Q: What does ML-r2SCAN meta-GGA give for the (11-20) surface of ZnAlPSe in R3m (from the bulk band edges)?
A: The ionization potential is 5.92 eV.

Task: estimate the ML-r2SCAN meta-GGA result for a (100)-oriented cubic ordered In0.75Al0.25P surface in No. 215 (from the bulk band edges).
Answer: ionization potential 5.03 eV

Q: What does ML-HSE06 hybrid DFT give for a (001)-oriented orthorhombic KBaTaS4 surface in No. 62 (from the bulk band edges)?
A: The ionization potential is 5.36 eV.

Task: estimate the ML-HSE06 hybrid DFT result for a (010)-oriented monoclinic Eu3(BO3)2 surface in No. 15 (from the bulk band edges).
Answer: ionization potential 2.79 eV

Q: What does ML-r2SCAN meta-GGA give for a (100)-oriented melilite-type Ba2MnSi2O7 surface (from the bulk band edges)?
A: The ionization potential is 5.09 eV.

Q: What does ML-r2SCAN+U give for the (100) surface of RaCo3O6 in C2/m (from the bulk band edges)?
A: The ionization potential is 4.37 eV.

Q: What does ML-HSE06 hybrid DFT give for a (001)-oriented monoclinic K4Ge(Sb2S6)2 surface in No. 15 (from the bulk band edges)?
A: The ionization potential is 5.50 eV.

Task: estimate the ML-HSE06 hybrid DFT result for the (10-10) surface of TmGaO3 in P63/m (from the bulk band edges) (remark: 4f levels left out).
Answer: ionization potential 7.01 eV

Q: What does ML-r2SCAN+rVV10 give for a (001)-oriented monoclinic Zn2TeSe4 surface in No. 13 (from the bulk band edges)?
A: The ionization potential is 5.31 eV.

Q: What does ML-HSE06 hybrid DFT give for a (10-11)-oriented trigonal Ba3SrV8Sn4O32 surface in No. 147 (from the bulk band edges)?
A: The ionization potential is 8.69 eV.

Task: estimate the ML-r2SCAN meta-GGA result for the (10-10) surface of Nd2O3 in P-3m1 (from the bulk band edges) (remark: 4f levels left out).
Answer: ionization potential 4.91 eV

Task: estimate the ML-HSE06 hybrid DFT result for a (010)-oriented orthorhombic K2GaCl4·H2O surface in No. 55 (from the bulk band edges).
Answer: ionization potential 7.01 eV